Please note that all values here are machine-learned estimates of the indicated method's results, not actual calculations or measurements. Some random noise has been added.

Q: What is the ML-predicted HSE06 neutral-pair binding energy for the nearest-neighbour configuration of Na substituting for Si and Cu occupying one Si site in SiGe (F-43m)? A: 0.7 eV.
For a system consisting of the nearest-neighbour configuration of a substitutional Li atom and Cu occupying one Si site in Si (Fd-3m), the ML-predicted HSE06 pair binding energy (energy of the isolated neutral defects minus that of the neutral pair) is 1.82 eV.
Result for a complex of the Zr interstitial and an extra O atom between lattice sites at nearest-neighbour separation in Ge, ML-predicted HSE06 level, binding energy (cost of moving the two defects far apart, all species neutral): 1.0 eV.
Note that the ML-predicted HSE06 association energy (energy released on pairing, with all species neutral) for the nearest-neighbour configuration of the C_Ge substitutional defect and Li at a site normally held by Ge in Ge is 1.0 eV.
We report the ML-predicted HSE06 pair binding strength (energy by which the neutral pair lies below its separate neutral constituents) for an extra S atom between lattice sites paired with P occupying one Ge site at nearest-neighbour distance in SiGe, ordered as zinc blende (the real alloy is random) as 1.15 eV.
Estimated total binding energy (neutral cluster relative to all its separate neutral parts, positive if bound) for a vacancy whose nearest neighbours include one Ga and two P in Si (ML-predicted HSE06): about 4.8 eV.
According to ML-predicted HSE06, the trap binding energy (last interstitial only, all species neutral, positive if trapped) for interstitial Cr trapped by a complex of one vacancy and one N on adjoining lattice sites in Ge (Fd-3m) equals 4.1 eV.
This section concerns the Al-on-Si substitution adjacent to the N_i defect in silicon (remark: all defects neutral), whose pair binding energy in ML-predicted HSE06 is about 1.52 eV.
As for a vacancy whose nearest neighbours include two Ga and two In in silicon, the total neutral-cluster binding energy with ML-predicted HSE06 comes out at about 6.3 eV.
For one C atom in an interstitial position attached to a vacant site bordered by three C in substitutional positions in silicon (remark: all defects neutral), the ML-predicted HSE06 stepwise interstitial binding energy is about 3.1 eV.
Evaluating the pairing energy (isolated neutral defects minus neutral pair, positive if bound) for a defect pair in Ge with one Ag atom in an interstitial position next to interstitial Cl with ML-predicted HSE06 gives about 1.3 eV.
